Output of a DFT surrogate for materials that may not exist:

ML-HSE06 predicts that AcGa₈In₇O₁₆ (actinium gallium indium oxide) in C2/m has a predicted energy band gap of 0.28 eV.
ML-r2SCAN+rVV10 gives GeSe (100) (Pnma) on a MoO₃ (100) (Pnma) substrate (remark: this method failed a lab check) a work of interfacial separation of 0.34 J m-2.
ML-r²SCAN gives Pd₂InSb (palladium indium antimonide) in Pbcm a formation energy from the elements of -0.50 eV atom⁻¹.
ML-r2SCAN+rVV10 gives WSi₂N₄ monolayer/Pb (110) an ideal work of separation (unrelaxed) of 0.29 J m-2.
ML-r²SCAN predicts that the (131) surface of BaCa5O6 in C2/m (from the bulk band edges) has an E_vac − E_VBM of 3.91 eV.
ML-r²SCAN predicts that an amorphous SiO₂–HfO₂ dielectric stack incorporating a layer of Ce–Gd–O with cation fractions of 75% Ce and 25% Gd (remark: a learned potential made the glass; this method failed a lab check; the HfO2 is largely crystalline) has a threshold voltage shift of -0.478 V.
ML-r2SCAN+U predicts that LiSrBiMoO₆ in Pna2₁ has a hole mass of 4.7 mₑ.
ML-r2SCAN with HSE06 band edges gives Ge on Cu's site in LaCuGeTe3 in Cc (in the growth that favours it most) (remark: further charges may be stable) a ΔH_f (E_F = E_VBM + E_g/2) of 0.82 eV.
ML-r2SCAN+rVV10 predicts that CaB2C6 in Fmm2 has an isotropic average of the lattice thermal conductivity tensor at 300 K without isotopic disorder (phonon Boltzmann equation, r2SCAN meta-GGA) of 67 W/(m K).
an ML model of a dielectric-dependent hybrid with spin–orbit coupling predicts that NaTa0.75Sb0.25O3/Ba0.5Sr0.5TiO3 on KTa0.25Sb0.75O3(001) (remark: this method failed a lab check) has a conduction band offset E_c(Ba₀.₅Sr₀.₅TiO₃) − E_c(NaTa₀.₇₅Sb₀.₂₅O₃) of -0.53 eV.
ML-r²SCAN predicts that OsO2 on N-terminated diamond(001) has an areal energy density of the interface of 1.81 J m-2.
ML-r²SCAN gives the (101̄3) surface of Mo-Pt compound MoPt₃ in P6₃/mmc a work function of 5.20 eV.
ML-r²SCAN predicts that Co₂Cu₁₅MoO₁₂ (cobalt copper molybdenum oxide) in P4mm has a formation energy from the elements of -0.66 eV atom⁻¹.
ML-r2SCAN+rVV10 predicts that Ba₆Hf₄Te₇S₇ in Pm (remark: without LO-TO splitting) has a highest-frequency Γ mode without LO–TO splitting of 379 cm^-1.
ML-r2SCAN+rVV10 gives Sr₂B₆S₁₁ in F4̄3m (remark: without LO-TO splitting) a highest-frequency Γ mode without LO–TO splitting of 870 cm^-1.
ML-r2SCAN+rVV10 gives Sb₀.₄₇Se₀.₂₇Ge₀.₂₃Te₀.₀₃ glass (remark: a learned potential made the glass) a ΔE_f of 0.01 eV atom⁻¹.